Machine-learning estimates, not calculations

Crystal & Theory & Remark & Work of separation [J/m²] \\
\hline
MnPd(001)/ScAl3(110) & ML-r2SCAN+rVV10 & - & 3.44 \\
NaBr(110)/InGaO3(11-20) & ML-r2SCAN+rVV10 & - & 0.75 \\
YB6(110)/GaAs(100) & ML-r2SCAN+rVV10 & this method failed a lab check: work of separation & 1.52 \\
Pm-3m ScPd3(100) on R-3m Sr2NBr(10-11) & ML-r2SCAN+rVV10 & this method failed a lab check: work of separation & 0.9 \\
Pmc21 AlGaN2(010) [wurtzite (10-10)] on Immm Li2PdO2(011) & ML-r2SCAN+rVV10 & - & 1.93 \\
MgI2(01-11)/SrCl2(111) & ML-r2SCAN+rVV10 & - & 0.24 \\
Y5Si3(10-10)/hexagonal Si3N4(10-10) & ML-r2SCAN+rVV10 & this method failed a lab check: work of separation & 2.87 \\
AuBr(001)/ZnTe(110) & ML-r2SCAN+rVV10 & - & 0.19 \\
Fe(110) on a Pd2Si(11−21) substrate & ML-r2SCAN+rVV10 & this method has passed no lab check, and failed one on pairs that react & 3.89 \\
Sb(0001) on NbB(010) (CrB structure) & ML-r2SCAN+rVV10 & this method has passed no lab check, and failed one on pairs that react & 2.14 \\
body-centered cubic W(110)/TbZn(100) & ML-r2SCAN+rVV10 & - & 3.75 \\
Cr2AlC(10-10)/ScSi(111) & ML-r2SCAN+rVV10 & - & 2.08 \\